Surrogate-model predictions for known or invented materials (not simulated directly):

According to ML-DFT-r2SCAN, ordered Cd0.5Zn0.5Se (space group Cm) has an average speed of sound of 2.2 km s⁻¹. According to ML-DFT-r2SCAN, LaMg2Pd4Au (space group R-3m) has a D(EF) of 0.41 per eV per atom. According to ML-r²SCAN+rVV10, CrSeBr (space group Pmmn) has a vibrational free energy at 600 K of -159 meV per atom. At the ML-DFT-r2SCAN level, Au2Ir2Ga3 (space group C2/m) shows a solar absorptance αs (opaque) of 43 %.